In place of calculations or measurements, all entries below give a machine-learned model's estimate of what the named method would yield. Some random noise has been added.

For reference, the ML-DFT-HSE06 binding energy (positive if they attract) (between neutral defects) for a complex of hafnium replacing silicon and tungsten replacing silicon in zinc-blende SiC is about 0.71 eV.
In ML-DFT-HSE06, the binding energy (positive if they attract) (between neutral defects) associated with a lithium–palladium defect pair (Li_Ti–Pdᵢ) in anatase TiO₂ is 4.5 eV.
We report the ML-DFT-HSE06 E_bind (neutral defects, positive if bound) for the complex formed by a Zr interstitial and a Li interstitial (Zr(i)–Li(i)) in InGaZnO4 (No. 10, modeled as an ordered alloy) as about -0.4 eV.
This section concerns a complex of Ge substituting for Zr and a Sc interstitial in baddeleyite (zirconia), whose E$_{b}$ for neutral defects (> 0 is attractive) in ML-DFT-HSE06 is 2.8 eV.
Going by ML-DFT-HSE06, the pair dissociation energy (energy needed to split the neutral pair into isolated neutral defects) for Cr occupying one W site with the Fe adatom as its nearest neighbour in 1L-WS₂ should be 2.4 eV.
The ML-DFT-HSE06 binding energy of the complex (positive means attraction) for neutral defects for the complex formed by interstitial tantalum and substitutional manganese on the boron site in hexagonal boron nitride is 2.3 eV.
At the ML-DFT-HSE06 level, the pairing energy (isolated defects minus complex) for neutral pair from neutral constituents for a H–Ta defect pair (H$_{\mathrm{N}}$–Ta$_{\mathrm{i}}$) in alpha-gallium nitride is about 2.9 eV.
The table lists the ML-DFT-HSE06 binding energy (positive if they attract) (between neutral defects) for a pair made of a gallium atom occupying a copper lattice site and interstitial molybdenum in Cu2O (Pn-3m) as 2.0 eV.
Entry for a defect pair of a substitutional vanadium impurity at the aluminum site and a substitutional selenium impurity at the oxygen site in θ-aluminium oxide: ML-DFT-HSE06 pair binding energy (positive = bound) for neutral pair from neutral constituents = 0.25 eV.
Method: ML-DFT-HSE06; property: complex binding energy for neutral defects (isolated defects minus complex); structure: Sc on N's site next to vanadium on N's site in Si2N2O (Cmc21); value: 0.8 eV.
Estimated pairing energy (positive = bound) for neutral pair from neutral constituents for Se on O's site next to vanadium on In's site in bixbyite In2O3 (Ia-3) (ML-DFT-HSE06): 0.21 eV.
The ML-DFT-HSE06 binding energy (positive if they attract) (between neutral defects) for Sc on Hf's site next to Sr on Hf's site in HfO2 (Pca21) is -0.07 eV.
The predicted E_bind for neutral pair from neutral constituents (positive = bound) for the complex formed by an interstitial Nb atom and P replacing In in cubic In2O3, using ML-DFT-HSE06, is about 2.23 eV.
For a defect pair in 1L-MoTe₂ with C substituting for Mo next to a vacant Mo site, the neutral complex binding energy expected from ML-DFT-HSE06 is about 0.9 eV.
The entry for substitutional Sc on the Zn site complexed with substitutional Ba on the Zn site in wurtzite ZnO (P63mc) records the ML-DFT-HSE06 binding energy (neutral pair from neutral constituents, positive if bound) as about 0.4 eV.
As for fluorine in an interstitial position next to vanadium in an interstitial position in hafnium dioxide (Pca21), the E_bind for neutral defects (isolated defects minus complex) with ML-DFT-HSE06 comes out at 4.6 eV.
For reference, the ML-DFT-HSE06 binding energy of the complex for neutral pair from neutral constituents (> 0 is attractive) for vanadium on In's site next to interstitial Sc in InGaZnO4 (P2/m, an ordered alloy) is 0.6 eV.
